Estimates, from a fitted model

For each compound: ML-estimated band gap [electron-volts]; ML-estimated volume per atom V₀ [Å³]
BiPrO₃: 2.70 16.04
CdRb₂Te₂O₆: 3.99 18.30
In₂PH₆F₅: 5.05 12.69
Cu₂Zn₀.₃₇Cd₀.₆₃SnS₄: 1.38 20.8
Ga₀.₈₂Eu₀.₀₀₁N₁.₁₇₉: 2.89 11.43
CsGa₀.₄Al₀.₆Te₂: 2.08 39.8
K3NbSe4: 2.52 32.5
Eu0.5In1.5Mn2O7: 1.97 10.79
NiEuGeS₄: 1.87 21.3
Sr₇H₁₂Br₂: 4.01 16.69
NaSnKS₃: 2.76 27.4
CsYS2 (R-3m): 3.89 28.7
ordered Ge₀.₁₂₅Si₀.₈₇₅: 1.02 20.3
Rb₀.₉₅Na₀.₀₅NbSe₂O₇: 3.99 16.13
Cd₃Ho₂P₄O₁₆: 5.05 12.34
Ta₀.₁Nb₀.₉O₂ (I4₁/a): 0.56 11.66
Cr₀.₀₄₀₂Ir₀.₆₂₉₈Se₂: 0.65 20.1
BaNb2As2O11: 3.37 14.54
LiCo3TiS4: 0.58 16.24
WY₃Br₃O₆: 3.32 16.29
Mg₂GeS₄: 3.15 20.5
AgBC₄O₈: 3.34 12.27
K4Ca2P2SO12: 6.94 14.43
Sc2Pt2O7: 2.09 10.86
KZn4B2.7P0.3O9: 2.74 12.80
Ga2Au0.05Cu0.95Se4: 1.47 23.1
LaZnPS: 1.29 21.9
HfNa₂Se₃: 2.30 23.8
Zn₀.₈₅Mn₀.₁₅S: 3.49 20.0
Sr₂Sb₂S₅: 1.90 26.1
SrB₃.₇₆Sc₀.₂₄S₇: 2.97 19.20
Ca₀.₆Cd₃.₄Ga₃ClO₈: 3.22 14.42